Estimated by a model fitted to DFT

1. Al (001) on top of NbSi<sub>2</sub> (11−21): ML-estimated r²SCAN+rVV10 (remark: this method has passed no lab check, and failed one on pairs that react) separation work 2.58 J m-2